The (100) surface of CsRb2Tb3Zn3Se9 [P-1] was studied in ML-r2SCAN+rVV10 (remark: 4f levels left out), where its IP equals 4.46 eV. C1 Mo2 O12 Pa1 Sn2(001) [I4₁/a, #88] was studied in ML-DFT (r2SCAN), where its IP equals 6.46 eV. Within ML-DFT (r2SCAN), As3 La1 Mg3(101̄0) [P6₃mc, #186] is found to have an IP of 4.48 eV. B2 Cs2 Cu2 Te5(001) [I4̄, #82] was studied in ML-r2SCAN+rVV10, where its IP equals 2.79 eV. Gd1 Nd1 O6 Sc2(100) [Pmc2₁, #26] was studied in ML-DFT (r2SCAN) (remark: 4f levels left out), where its IP equals 5.68 eV. K1 Mn1 P1(101̄0) [P6₃/mmc, #194] was studied in ML-DFT (r2SCAN), where its IP equals 2.44 eV. K1 O12 P3 Sn2(011̄5) [R3̄c, #167] was studied in ML-DFT (r2SCAN), where its IP equals 6.65 eV. O12 Sn4 Ti1 Zr3(001) [P2₁, #4] was studied in ML-DFT (r2SCAN), where its IP equals 5.45 eV. Within ML-DFT (r2SCAN), Ca2 F6 Rh1(111) [Fm3̄m, #225] is found to have an IP of 5.33 eV. Be1 Br6 Cd1 Mn1 Na2(102) [I4̄2m, #121] was studied in ML-DFT (r2SCAN), where its IP equals 6.00 eV. Within ML-DFT (r2SCAN), Be1 Cd1 Se2(100) [Pna2₁, #33] is found to have an IP of 6.14 eV. Ba2 Cl1 N1(112̄0) [R3̄m, #166] was studied in ML-r2SCAN+rVV10, where its IP equals 2.30 eV. Within ML-r2SCAN+rVV10, the (110) surface of MgGaGeN3 [Cc] is found to have an IP of 5.54 eV. Within ML-DFT (r2SCAN), Ca3 Cd2 N2 S2(011̄2) [R3̄m, #166] is found to have an IP of 4.12 eV. Within ML-r2SCAN+rVV10, the (101) surface of NF3 [Pnma] is found to have an IP of 9.07 eV. Within ML-r2SCAN+rVV10, Ca3 Ga16 Li2 S22 Se6(011̄2) [R3̄, #148] is found to have an IP of 5.91 eV. Within ML-r2SCAN+rVV10, Ag1 As2 In3 Te2(001) [P4̄m2, #115] is found to have an IP of 5.44 eV. Within ML-DFT (r2SCAN), the (110) surface of TlCaVO5 [C2/c] is found to have an IP of 6.72 eV. The (101̄4) facet of yttrium scandate (YScO₃) [R3c, #161] was studied in ML-DFT (r2SCAN), where its IP equals 5.85 eV. Within ML-DFT (r2SCAN), ordered Sr₀.₅Ca₀.₅F₂(010) [Cmc2₁, #36] is found to have an IP of 8.32 eV. Dy1 Gd2 La1 O6(101̄4) [R32, #155] was studied in ML-DFT (r2SCAN) (remark: 4f levels left out), where its IP equals 4.97 eV. The (100) surface of GeSeS [P21/c] was studied in ML-DFT (r2SCAN), where its IP equals 6.36 eV. The (021) surface of BiGeS2I [C2/m] was studied in ML-r2SCAN+D4, where its IP equals 5.53 eV. Within ML-r2SCAN+rVV10, As5 Ba4 In5 Mg6 S10(100) [Cmc2₁, #36] is found to have an IP of 4.71 eV.